This document contains no calculations or measurements, only machine-learned estimates of what each named method would give. Some random noise has been added.

The pair binding energy that ML-HSE06 assigns to a single F interstitial and a single Cl interstitial on neighbouring sites in 4H-SiC (remark: all defects neutral) is 1.9 eV.
For a defect pair in wurtzite GaN with Au at a site normally held by Ga next to the V_Ga defect, the ML-HSE06 neutral-pair binding energy is 1.0 eV.
Our ML-HSE06 estimate of the binding energy for the nearest-neighbour configuration of an extra Ti atom between lattice sites and the F-on-As substitution in In0.5Ga0.5As, with In and Ga in alternate (001) planes (the real alloy is mostly random) (remark: all defects neutral) is about 1.1 eV.
With ML-HSE06, the defect-pair binding energy (all species neutral, positive for attraction) for interstitial H directly beside Bi substituting for N in bulk hexagonal BN is about 1.0 eV.
Entry for a single Ta interstitial and one Re atom in place of a host Cu atom on neighbouring sites in cuprite Cu2O: ML-HSE06 pair binding energy (neutral charge states, negative if unbound) = 1.6 eV.
For the nearest-neighbour pair of La occupying one Al site and one As atom in place of a host N atom in AlN (P63mc), the pair binding energy (energy of the isolated neutral defects minus that of the neutral pair) at the ML-HSE06 level of theory is -0.3 eV.
The predicted neutral complex binding energy for interstitial Mn with Zn substituting for B as its nearest neighbour in zinc-blende BAs, using ML-HSE06, is 2.06 eV.
If ML-HSE06 is used for an extra C atom between lattice sites directly beside interstitial Ni in AlAs, the resulting binding energy (drop in energy from two distant neutral defects to one neutral pair) is 2.23 eV.
The ML-HSE06 value of the defect-defect binding energy for a single N atom replacing Mo and one F atom in place of a host Mo atom on neighbouring sites in monolayer MoTe2 (remark: all defects neutral) is 1.9 eV.
For an extra Ni atom on the monolayer as a nearest neighbour of Te on the Se sublattice in monolayer MoSe2, we find the ML-HSE06 pair binding strength (energy by which the neutral pair lies below its separate neutral constituents) to be 0.27 eV.
If ML-HSE06 is used for Bi on the P sublattice directly beside a single Na interstitial in GaP, the resulting pair binding energy (energy of the isolated neutral defects minus that of the neutral pair) is about 0.5 eV.
The value we adopt for the ML-HSE06 defect-pair binding energy (all species neutral, positive for attraction) of an interstitial Au atom and one Au atom in an interstitial position in adjacent positions in the anatase TiO2 lattice is about 0.5 eV.
The short answer is that the ML-HSE06 neutral-state binding energy for the nearest-neighbour configuration of the Br-on-C substitution and the H interstitial in 4H-SiC is 1.10 eV.
For the nearest-neighbour configuration of Mn on the Si sublattice and the Cu-on-Hf substitution in hafnon, HfSiO4, the pair dissociation energy (energy needed to split the neutral pair into isolated neutral defects) expected from ML-HSE06 is 2.2 eV.
For the 1NN complex of Mo occupying one Sn site with the Cl_O substitutional defect in SnO2, ML-HSE06 gives the binding energy (cost of moving the two defects far apart, all species neutral) as about 2.2 eV.
With exchange and correlation described by ML-HSE06, the pair dissociation energy (energy needed to split the neutral pair into isolated neutral defects) for one Ru atom adsorbed on the sheet adjacent to the B_Te substitutional defect in monolayer MoTe2 is 0.6 eV.
Result for a complex of interstitial Li and one Be atom in place of a host Ti atom at nearest-neighbour separation in rutile TiO2 (remark: all defects neutral), ML-HSE06 level, binding energy: 3.8 eV.
